| Crystal | Symmetry | Functional | Q_LSP (−ε′/ε″) at 633 nm |
|---|---|---|---|
| Ca2Pt7AlAs3 | I-4m2 | ML-r²SCAN | 0.12 |
| Ba5Zr2Pd5 | P2/m | ML-r2SCAN+D4 | 0.06 |
| Hf3Zn22Pt12 | C2/m | ML-r²SCAN | 0.35 |
| Sc4RhGe8 | Pmm2 | ML-r²SCAN | 0.07 |
| TaNb5Ru6 | I-4m2 | ML-r²SCAN | 0.00 |
| Ca25Zr8Ga3Bi3Ir6 | R3m | ML-r²SCAN | 0.05 |
| La6Ga14Ni3Pd14Pt3 | Cmmm | ML-r²SCAN | 0.33 |
| HgAu3 | R-3m | ML-r²SCAN | 1.36 |